AgCa2(PO4)2 [I4cm] / ML-r²SCAN / K_0 76 GPa
Hf3Rh5/AlGaN2 (000-1) / ML-r²SCAN / interfacial energy γ 1.72 J/m2
Mo (110) on ZnTiO3 (10−14) / ML-r²SCAN+rVV10 with HSE06 band edges / barrier height Φ_Bn 1.12 eV
BaCu4In6 [P-6m2] / ML-r²SCAN / estimated band gap 0.00 eV
Zn3V4(PO4)6 [Cm] / ML-r²SCAN+U / K_0 135 GPa
Sr3MgSiSn [Ibam] / ML-r²SCAN / electron effective mass m* 0.34 m_0
SeTe2O6 [C2/c], H_i defect / ML-r²SCAN+rVV10 with HSE06 band edges (remark: further charges may be stable) / (1+/0) charge transition level above the VBM 2.44 eV
Cs4Ba3Cl10(110) [I4/mmm] / ML-r²SCAN / valence band maximum below the vacuum level 6.58 eV